Estimates from a network trained on simulations for materials that may not exist (not first-principles results)

When PbZrO3/NaSbO3 on KTaO3(001) is calculated with an ML model of a dielectric-dependent hybrid + SOC (remark: this method failed a lab check), the electron barrier from the first layer into the second is -1.81 eV.
We ran an ML model of a dielectric-dependent hybrid + SOC on the β-AlGaO3/β-Al0.25In0.25Ga1.5O3 heterojunction, pseudomorphic on β-Al0.25Ga1.75O3(010) (remark: this method failed a lab check) and found that its electron barrier from the first layer into the second is -1.13 eV.
We ran an ML model of a dielectric-dependent hybrid + SOC on the AgNbO3/KTa0.5Nb0.5O3 heterojunction, pseudomorphic on SrTiO3(001) (remark: this method failed a lab check) and found that its electron barrier from the first layer into the second is 0.23 eV.
We ran an ML model of a dielectric-dependent hybrid + SOC on the SrHf0.75Sn0.25O3/Ba0.5Pb0.5Zr0.75Ge0.25O3 heterojunction, pseudomorphic on Ba0.5Sr0.5Hf0.75Ti0.25O3(001) (remark: this method failed a lab check) and found that its electron barrier from the first layer into the second is -1.19 eV.
We ran an ML model of a dielectric-dependent hybrid + SOC on the La0.5Bi0.5ScO3/BaTi0.25Ge0.75O3 heterojunction, pseudomorphic on La0.5Bi0.5ScO3(001) (remark: this method failed a lab check) and found that its electron barrier from the first layer into the second is -1.79 eV.
When the NaSbO3/La0.5Y0.5LuO3 heterojunction, pseudomorphic on KNbO3(001) is calculated with an ML model of a dielectric-dependent hybrid + SOC (remark: this method failed a lab check), the electron barrier from the first layer into the second is 3.95 eV.
We ran an ML model of a dielectric-dependent hybrid + SOC on SrHfO3/KNbO3 on PbHfO3(001) (remark: this method failed a lab check) and found that its electron barrier from the first layer into the second is -3.02 eV.
When the β-Al0.25In0.25Ga1.5O3/β-(Al0.625Ga0.375)2O3 heterojunction, pseudomorphic on β-Ga2O3(−201) is calculated with an ML model of a dielectric-dependent hybrid + SOC (remark: this method failed a lab check), the electron barrier from the first layer into the second is 0.90 eV.
We ran an ML model of a dielectric-dependent hybrid + SOC on NaNbO3/KTaO3 on PbSn0.75Ti0.25O3(001) (remark: this method failed a lab check) and found that its electron barrier from the first layer into the second is 0.35 eV.
When β-Al1.5In0.25Ga0.25O3/β-Al1.25Ga0.75O3 on β-Al1.5In0.5O3(001) is calculated with an ML model of a dielectric-dependent hybrid + SOC (remark: this method failed a lab check), the electron barrier from the first layer into the second is 0.23 eV.
When the KNbO3/PbTiO3 heterojunction, pseudomorphic on K0.5Na0.5NbO3(001) is calculated with an ML model of a dielectric-dependent hybrid + SOC (remark: this method failed a lab check), the electron barrier from the first layer into the second is 0.53 eV.
We ran an ML model of a dielectric-dependent hybrid + SOC on the β-(Al0.125Ga0.875)2O3/β-Al0.5In0.5GaO3 heterojunction, pseudomorphic on β-In0.5Ga1.5O3(010) (remark: this method failed a lab check) and found that its electron barrier from the first layer into the second is -0.16 eV.
We ran an ML model of a dielectric-dependent hybrid + SOC on the PbHf0.75Ge0.25O3/LaSc0.25Y0.75O3 heterojunction, pseudomorphic on La0.5Y0.5LuO3(001) (remark: this method failed a lab check) and found that its electron barrier from the first layer into the second is 2.88 eV.
When BaTi0.5Ge0.5O3/LaScO3 on PrScO3(001) is calculated with an ML model of a dielectric-dependent hybrid + SOC (remark: this method failed a lab check), the electron barrier from the first layer into the second is 2.01 eV.
We ran an ML model of a dielectric-dependent hybrid + SOC on the β-(Al0.125Ga0.875)2O3/β-Al1.25In0.25Ga0.5O3 heterojunction, pseudomorphic on β-AlGaO3(010) (remark: this method failed a lab check) and found that its electron barrier from the first layer into the second is 0.48 eV.
When the SrTi0.25Ge0.75O3/SrZrO3 heterojunction, pseudomorphic on AgNbO3(001) is calculated with an ML model of a dielectric-dependent hybrid + SOC (remark: this method failed a lab check), the electron barrier from the first layer into the second is 1.31 eV.
When the KSbO3/AgNbO3 heterojunction, pseudomorphic on KTa0.5Nb0.5O3(001) is calculated with an ML model of a dielectric-dependent hybrid + SOC (remark: this method failed a lab check), the electron barrier from the first layer into the second is 1.85 eV.
When the BiAlO3/KTaO3 heterojunction, pseudomorphic on LaAlO3(001) is calculated with an ML model of a dielectric-dependent hybrid + SOC (remark: this method failed a lab check), the electron barrier from the first layer into the second is -0.04 eV.
When the PbTiO3/NaNbO3 heterojunction, pseudomorphic on SrTiO3(001) is calculated with an ML model of a dielectric-dependent hybrid + SOC (remark: this method failed a lab check), the electron barrier from the first layer into the second is -0.19 eV.
We ran an ML model of a dielectric-dependent hybrid + SOC on β-Al0.5In0.5GaO3/β-Al1.25Ga0.75O3 on β-Al0.25In0.5Ga1.25O3(010) (remark: this method failed a lab check) and found that its electron barrier from the first layer into the second is 1.15 eV.
We ran an ML model of a dielectric-dependent hybrid + SOC on the Sr0.5Pb0.5TiO3/KTa0.75Nb0.25O3 heterojunction, pseudomorphic on SrTiO3(001) (remark: this method failed a lab check) and found that its electron barrier from the first layer into the second is -0.27 eV.
When the LaGaO3/CaSnO3 heterojunction, pseudomorphic on La0.5Bi0.5Ga0.75Sc0.25O3(001) is calculated with an ML model of a dielectric-dependent hybrid + SOC (remark: this method failed a lab check), the electron barrier from the first layer into the second is -1.34 eV.
When the β-AlIn0.25Ga0.75O3/β-(In0.125Ga0.875)2O3 heterojunction, pseudomorphic on β-Al0.5In0.25Ga1.25O3(001) is calculated with an ML model of a dielectric-dependent hybrid + SOC (remark: this method failed a lab check), the electron barrier from the first layer into the second is -0.68 eV.
When the SrZrO3/PbHf0.25Ti0.75O3 heterojunction, pseudomorphic on CaZrO3(001) is calculated with an ML model of a dielectric-dependent hybrid + SOC (remark: this method failed a lab check), the electron barrier from the first layer into the second is -1.94 eV.
We ran an ML model of a dielectric-dependent hybrid + SOC on Sr0.5Pb0.5Zr0.25Ti0.75O3/LaGaO3 on NaVO3(001) (remark: this method failed a lab check) and found that its electron barrier from the first layer into the second is 2.09 eV.
We ran an ML model of a dielectric-dependent hybrid + SOC on the BiInO3/KTaO3 heterojunction, pseudomorphic on SrTiO3(001) (remark: this method failed a lab check) and found that its electron barrier from the first layer into the second is -0.69 eV.
When the LaAl0.75Sc0.25O3/LaScO3 heterojunction, pseudomorphic on SrZr0.25Ti0.75O3(001) is calculated with an ML model of a dielectric-dependent hybrid + SOC (remark: this method failed a lab check), the electron barrier from the first layer into the second is 0.24 eV.
We ran an ML model of a dielectric-dependent hybrid + SOC on the β-Al0.75In0.5Ga0.75O3/β-AlGaO3 heterojunction, pseudomorphic on β-Ga2O3(010) (remark: this method failed a lab check) and found that its electron barrier from the first layer into the second is 1.14 eV.
When β-Al1.5Ga0.5O3/β-Ga2O3 on β-Al0.25Ga1.75O3(010) is calculated with an ML model of a dielectric-dependent hybrid + SOC (remark: this method failed a lab check), the electron barrier from the first layer into the second is -1.49 eV.
We ran an ML model of a dielectric-dependent hybrid + SOC on β-Al1.25Ga0.75O3/β-Al1.5Ga0.5O3 on β-AlGaO3(010) (remark: this method failed a lab check) and found that its electron barrier from the first layer into the second is 0.19 eV.
When the KTa0.5Nb0.5O3/Ba0.5Sr0.5HfO3 heterojunction, pseudomorphic on K0.5Ag0.5NbO3(001) is calculated with an ML model of a dielectric-dependent hybrid + SOC (remark: this method failed a lab check), the electron barrier from the first layer into the second is 2.46 eV.
When β-Al0.5Ga1.5O3/β-AlIn0.5Ga0.5O3 on β-Lu2O3(001) is calculated with an ML model of a dielectric-dependent hybrid + SOC (remark: this method failed a lab check), the electron barrier from the first layer into the second is -0.13 eV.